Values estimated by a neural network for materials that may not exist:

Li3InO3 in C2/m, (110) surface, from the bulk band edges; ML-r2SCAN+U; IP 5.64 eV
tungsten, isolated Fe impurity; ML-r²SCAN; solution enthalpy referenced to the pure solute element 0.96 eV
SrV8Ni2O17 in I-42m, tetragonal; ML-r²SCAN; enthalpy of formation -2.47 eV per atom
Eu2HfTa2Ga5Ni4 in I4/mmm, tetragonal; ML-PBEsol; ρ(300 K) 66 μΩ·cm
1L-PdSe2/RuO2(110) interface; ML-r2SCAN+rVV10; rigid work of separation 0.63 J m⁻²
SrP2S2 in P-3m1, trigonal; ML-r2SCAN+rVV10 (remark: without LO-TO splitting); maximum zone-center phonon frequency (no LO-TO splitting) 505 cm⁻¹
Zr4Te3 in Cmmm, (201) surface; ML-r²SCAN; vacuum work function 3.54 eV
PbHfO3/CaSnO3 on PbTiO3(001); an ML model of a dielectric-dependent hybrid + spin-orbit coupling (remark: this method failed a lab check); VBO (PbHfO3 − CaSnO3) 1.57 eV
In0.6875Ga0.3125As/Al0.4375Ga0.5625As interface grown on GaAs(001); ML-HSE06 + spin-orbit coupling (remark: this method failed a lab check); CBO (Al0.4375Ga0.5625As − In0.6875Ga0.3125As) 0.89 eV
Mg2ZrTiO6 in R3m, rhombohedral; ML-HSE06; high-frequency dielectric constant 4.02
Fr2K4Si3P6 in Cmce, orthorhombic; ML-r2SCAN and r2SCAN+rVV10; high-frequency dielectric constant 5.49
Lu3Ag12Se4S2 in P4/mmm, tetragonal; ML-r²SCAN; enthalpy of formation -0.59 eV per atom
β-Al0.75Ga1.25O3/β-Al1.5Ga0.5O3 interface grown on β-Al0.75In0.25GaO3(001); an ML model of a dielectric-dependent hybrid + spin-orbit coupling (remark: this method failed a lab check); CBO (β-Al1.5Ga0.5O3 − β-Al0.75Ga1.25O3) 0.64 eV
In0.3125Ga0.6875P0.125Sb0.875/Hg0.5Cd0.5Se interface grown on CdS0.75Te0.25(001); ML-HSE06 + spin-orbit coupling (remark: this method failed a lab check); VBO (In0.3125Ga0.6875P0.125Sb0.875 − Hg0.5Cd0.5Se) 1.02 eV
Ba13Mg2Sc2In2Pt2 in Pmmn, orthorhombic; ML-r²SCAN; rigidity modulus 8.5 GPa
NaH2Cl3 in P21/m, monoclinic; ML-r2SCAN+rVV10; conduction-band effective mass 0.48 m_e